Approximate values: calculated results with some random noise added.

Turning to Pnma Ni3B(011) on I4/mcm Ba3SiO5(112) (remark: this method failed a lab check: a barrier's change between two metals on one substrate), the approximate r2SCAN+rVV10 with HSE06 band edges hole injection barrier amounts to about 1.3 eV.
The E_seg (from bulk Si) obtained with approximate r2SCAN for B substituting for Ge or Si at the Ge/Si(001) heterointerface (1.69×10¹⁴ per cm²) is -0.40 eV.
Approximate r2SCAN puts the pair binding energy for Hf_Si^0 + O_i^- ⇌ (Hf_Si–O_i)^- (positive if bound) for Hf on Si's site next to interstitial O in α-quartz SiO2 (P3221) at about 1.3 eV.
Approximate HSE06 predicts the pair binding energy for neutral defects (positive if bound) for the complex formed by a C substitutional on O and a Sr substitutional on Hf in ferroelectric orthorhombic hafnia to be about 4.97 eV.
In approximate r2SCAN+rVV10 with HSE06 band edges, the valence band lineup (film measured from the substrate) associated with HfZrO4(001) (P21) [ferroelectric hafnia (100)] deposited on BaSe(100) (Fm-3m) is about -2.36 eV.
For reference, the approximate r2SCAN three-dimensional diffusion barrier (upper limit) for diffusion of interstitial Pt in zircon-type ZrSiO4 (I41/amd, net charge 0) is about 2.39 eV.
For the Fe(110)–VB(101) interface, the approximate r2SCAN+rVV10 interfacial work of separation is 5.22 J/m2.
If approximate r2SCAN+rVV10 with HSE06 band edges is used for YOI on SnO, the resulting conduction band lineup (top layer measured from the bottom layer) is about -0.4 eV.
This section concerns Zn migration by the interstitial mechanism in SnO2 (P42/mnm, rutile, charge +2) (remark: The lowest form's or the saddle's largest moves, in the smaller cell and then in HSE06, add up to over 0.8 Å, so HSE06's value is less sure), whose migration energy along [0 0 1] in approximate HSE06 is 0.4 eV.
Method: approximate r2SCAN; property: pair binding energy for Fe_Ga^0 + F_i^0 ⇌ (Fe_Ga–F_i)^0 (positive if bound); structure: the complex formed by a Fe substitutional on Ga and F at an interstitial site in hexagonal gallium nitride (remark: Fe_Ga–F_i can rearrange into a lower defect; F_i can rearrange into a lower defect); value: 0.86 eV.
The approximate r2SCAN prediction for the highest transition-state energy among solute hops of diffusion of the Sn_Ti-V_Ti complex in hcp titanium (P63/mmc) is about 1.06 eV.
For interstitial F at the In0.5Al0.5As/InP(001) interface (0.72×10¹⁴ per cm²), the energy to transfer the dopant from the In0.5Al0.5As interior to the interface at the approximate r2SCAN level of theory is 0.11 eV.
Our approximate r2SCAN estimate of the lowest energy found relative to the nearest-neighbour configuration for defects 3.22 Å apart in charge state 0 for the complex formed by a N substitutional on O and a Si substitutional on Al in α-aluminum oxide is about 0.82 eV.
Turning to sulfur occupying the nitrogen site at the boundary between the In0.25Ga0.75N layer and the underlying GaN(0001) (2.85×10¹⁴ per cm²), the approximate HSE06 impurity transfer energy from bulk GaN to bulk In0.25Ga0.75N amounts to about -0.51 eV.
In this work, the unrelaxed work of separation W_sep for monolayer BiOI on Al(111) at the approximate r2SCAN+rVV10 level is 0.29 J/m2.
Note on the complex formed by a Ca substitutional on La and an O vacancy in rhombohedral LAO (R-3c): pair binding energy for Ca_La^- + V_O^2+ ⇌ (Ca_La–V_O)^+ (positive if bound) with approximate r2SCAN is 0.4 eV.
Checked the approximate HSE06 pair binding energy for neutral defects (positive if bound) for the complex formed by a P substitutional on Te and H at an interstitial site in zinc-blende cadmium telluride (F-43m) and got about 3.19 eV.
